Formula & Symmetry & System & Functional & Result \\
\hline
(001)-oriented Hf$_{2}$ZnSb surface & P2$_{1}$/m & - & an ML model of the study of adsorption in HSE06+D4 (starting from r2SCAN's structures) & ΔE$_{ads}$ of F (HSE06-D4) -2.26 eV \\
(20$\bar{2}$1)-oriented Dy$_{2}$O$_{2}$I surface & P$\bar{3}$m1 & - & an ML model of the study of adsorption in HSE06+D4 (starting from r2SCAN's structures) & ΔE$_{ads}$ of S (HSE06-D4) -2.47 eV \\
(111)-oriented VCrSi$_{4}$ surface & P$\bar{1}$ & - & ML-DFT (r2SCAN) & adsorption energy E$_{ads}$ of H at the r2SCAN level -0.35 eV \\
(011)-oriented SrCaGa$_{4}$O$_{8}$ surface & Imm2 & - & ML-DFT (r2SCAN) & adsorption energy E$_{ads}$ of S at the r2SCAN level -0.34 eV \\
UIrGe & C222 & (101) surface & ML-BEEF-vdW, on RPBE's structures & ΔE$_{ads}$ of S* (DFT, BEEF-vdW) -2.11 eV \\
(101)-oriented Cr$_{3}$Al$_{4}$ surface & I4/mmm & - & ML-DFT (r2SCAN) & adsorption energy E$_{ads}$ of C at the r2SCAN level 1.82 eV \\
(110)-oriented TaPd$_{3}$ surface & I4/mmm & - & ML-RPBE & OH adsorption energy (RPBE) -1.05 eV \\
(110)-oriented Gd$_{3}$In$_{5}$O$_{12}$ surface & Ia$\bar{3}$d & - & an ML model of the study of adsorption in HSE06+D4 (starting from r2SCAN's structures) & adsorption energy E$_{ads}$ of OH calculated using HSE06 with the D4 dispersion correction 0.05 eV \\
(110)-oriented Sc$_{2}$CoNiRuGe surface & P4mm & - & ML-RPBE & E$_{ads}$(N) from RPBE -1.49 eV \\
Pd4Au3In & P4/mmm & (112) surface & ML-RPBE & E$_{ads}$(S) from RPBE -0.70 eV \\
(10$\bar{1}$2)-oriented Gd$_{3}$CoCu$_{2}$Ge$_{3}$ surface & P6/mmm & - & ML-DFT (r2SCAN) & CO adsorption energy (r2SCAN) -2.16 eV \\
(0001)-oriented Mg$_{5}$Ru$_{19}$Y$_{12}$ surface & P$\bar{6}$2m & - & ML-DFT (r2SCAN) & adsorption energy E$_{ads}$ of H at the r2SCAN level -0.92 eV \\
(010)-oriented AgSi$_{2}$Sb$_{3}$ surface & Cc & - & ML-DFT (r2SCAN) & CO adsorption energy (r2SCAN) -0.55 eV \\
(114)-oriented Y$_{6}$C$_{2}$Bi$_{3}$ surface & I4/mmm & - & an ML model of the study of adsorption in HSE06 (starting from r2SCAN's structures) & ΔE$_{ads}$(HCOO) at the HSE06 level -3.78 eV \\
Mn6Rh2NbN9 & C2/m & (112) surface & ML-RPBE & E$_{ads}$(O) from RPBE 0.82 eV \\
YAg8Al4 & I4/mmm & (100) surface & an ML model of the study of adsorption in HSE06 (starting from r2SCAN's structures) & ΔE$_{ads}$(COOH) at the HSE06 level -1.39 eV \\